Output of a DFT surrogate for real and hypothetical materials

When Ca/Si site exchange in triclinic CaSi2O5 (charge: 0) is calculated with ML-r2SCAN, the site-exchange energy for two neighboring atoms is 5.3 eV.
We ran ML-r2SCAN on In/Nb site exchange in InNb3Sc2S8O4 in P1, triclinic (charge: 0) and found that its site-exchange energy for two neighboring atoms is 1.7 eV.